Machine-learning estimates, not calculations

[ML-hybrid DFT (HSE06)] zinc blende indium monophosphide (space group F-43m, No. 216), P-vacancy-assisted migration of P-site Te, q = -2: migration barrier = 2.73 eV
[ML-predicted DFT (r2SCAN)] bulk 2H-moly disulfide (space group P6₃/mmc, No. 194), migration of the Ag interstitial, q = +2: migration barrier = 0.75 eV
[estimated hybrid DFT (HSE06)] alpha-aluminum(III) oxide (space group R-3c, No. 167), Cuᵢ-Oᵢ complex (remark: shallow levels aren't counted): transition level ε(+/0) measured from the VBM = 3.74 eV
[ML-hybrid DFT (HSE06)] wurtzite GaN (space group P63mc), Al on Ga's site next to interstitial C (remark: shallow levels aren't counted): transition level ε(+/0) measured from the VBM = 1.84 eV
[estimated hybrid DFT (HSE06)] rutile titanium(IV) oxide, Hf_Ti-Hᵢ complex: pair binding energy (isolated defects minus complex) for neutral pair from neutral constituents = -0.08 eV
[surrogate hybrid DFT (HSE06)] monoclinic hafnium(IV) oxide, Ti_Hf-Mnᵢ complex: pair binding energy (isolated defects minus complex) for Ti_Hf (q = 0) + Mnᵢ (q = +3) -> (Ti_Hf-Mnᵢ) (q = +3) = 0.72 eV
[ML-DFT (r2SCAN)] C (space group Fd-3m), Ru migration by the vacancy mechanism, diamond-cubic, on C's site, paired with a vacancy of C, charge -2: migration barrier = 7.51 eV
[ML-estimated hybrid DFT (HSE06)] ordered Hf₀.₅Zr₀.₅O₂ (space group Pc, No. 7), In_Hf-Crᵢ complex, an ordered alloy: pair binding energy (isolated defects minus complex) for neutral pair from neutral constituents = 3.57 eV
[ML-estimated hybrid DFT (HSE06)] cubic yttrium sesquioxide, P_Y-Fᵢ complex: pair binding energy (isolated defects minus complex) for neutral pair from neutral constituents = 2.7 eV
[ML-estimated hybrid DFT (HSE06)] beta-trisilicon tetranitride (space group P6₃/m, No. 176), Y_Si-Zn_Si complex: pair binding energy (isolated defects minus complex) for Y_Si (q = -1) + Zn_Si (q = -1) -> (Y_Si-Zn_Si) (q = -2) = -0.05 eV
[estimated hybrid DFT (HSE06)] 4H-carborundum, B_C-Mnᵢ complex (remark: shallow levels aren't counted): acceptor ionization energy (0/-) = 2.86 eV
[ML-estimated DFT (r2SCAN)] wurtzite aluminium nitride (space group P6₃mc, No. 186), Al-vacancy-assisted migration of Al-site Lu, q = -3: migration barrier = 2.75 eV